Estimates, from a fitted model

Columns: ML-estimated band gap [eV]; ML-estimated formation enthalpy [eV/atom]; ML-estimated bulk modulus K [GPa]; ML-estimated atomic volume [Å³/atom]
Cs2ZnSe0.8S1.2 is 3.6, -1.3, 20.0, 33.9
RbP is 1.3, -0.50, 18.9, 31.4
SrBe2Sb2 is 0.75, -0.46, 54, 23.3
Ta4AlSe8 is 0.19, -0.9, 92, 21.1
Ni0.5Fe0.5O is 2.5, -1.4, 162, 9.97
Lu1.25Ga0.75S3 is 2.8, -1.8, 69, 22.2
Rb2AgBiCl6 is 2.7, -1.5, 26.8, 30.5
CuGa0.9In0.1Se2 is 1.6, -0.57, 65, 22.1